Surrogate-model predictions

At the surrogate r2SCAN+rVV10 level, R-3m Bi2Te3(0001) on P63/mmc SrCuAs(0001) shows an ideal work of separation (W_sep) of 0.89 J/m2. At the surrogate r2SCAN+rVV10 level, an YPo (100) (Fm-3m)/W (100) (Im-3m) junction shows an ideal work of separation (W_sep) of 2.55 J/m2. At the surrogate r2SCAN+rVV10 level, P6/mmm SrPd5(0001) on C2 Ni5Ge3(100) shows an ideal work of separation (W_sep) of 3.4 J/m2. At the surrogate r2SCAN+rVV10 level, Pnma NiSi(001) on Fd-3m C(111) (remark: this method failed a lab check: work of separation) shows an ideal work of separation (W_sep) of 4.17 J/m2. At the surrogate r2SCAN+rVV10 level, Cu3Au (111)/B-ended ScB2 (0001) (remark: this method has passed no lab check, and failed one on pairs that react) shows a separation work of 3.83 J/m2. At the surrogate r2SCAN+rVV10 level, Fm-3m ScN(100) on P-3m1 MgI2(0001) shows an ideal work of separation (W_sep) of 0.28 J/m2. According to surrogate r2SCAN+rVV10, a ScSb (100) (Fm-3m)/ScGe2 (010) (Cmcm) junction has an ideal work of separation (W_sep) of 1.44 J/m2. According to surrogate r2SCAN+rVV10, a ZnSe (110) (F-43m)/CdCl2 (0001) (R-3m) junction has an ideal work of separation (W_sep) of 0.14 J/m2. At the surrogate r2SCAN+rVV10 level, a Ni3Sn4 (100) (C2/m)/Bi2SiO5 (100) (Cmc21) junction (remark: this method failed a lab check: work of separation) shows an ideal work of separation (W_sep) of 1.44 J/m2. At the surrogate r2SCAN+rVV10 level, an YGa2 (0001) (P6/mmm)/MoS2 (0001) (R3m) junction (remark: this method failed a lab check: work of separation) shows an ideal work of separation (W_sep) of 1.7 J/m2. At the surrogate r2SCAN+rVV10 level, a PdCu3 (100) (Pm-3m)/LiZn (111) (Fd-3m) junction shows an ideal work of separation (W_sep) of 2.53 J/m2. At the surrogate r2SCAN+rVV10 level, NiAl (110)/YPO4 (100) (remark: this method failed a lab check: a work of adhesion's change between two substrates) shows a separation work of 0.71 J/m2. According to surrogate r2SCAN+rVV10, a Ti3InN (110) (Pm-3m)/LuPd (100) (Pm-3m) junction has an ideal work of separation (W_sep) of 3.45 J/m2. According to surrogate r2SCAN+rVV10, a CuAu3 (100) (Pm-3m)/Ti3InN (100) (Pm-3m) junction has an ideal work of separation (W_sep) of 3.93 J/m2. According to surrogate r2SCAN+rVV10, P21212 Pd7Se4(010) on I4/mcm TlSe(100) (remark: this method failed a lab check: work of separation) has an ideal work of separation (W_sep) of 1.06 J/m2. At the surrogate r2SCAN+rVV10 level, Pm-3m Pd3Sn(110) on P6/mmm YbSi2(10-11) shows an ideal work of separation (W_sep) of 3.11 J/m2.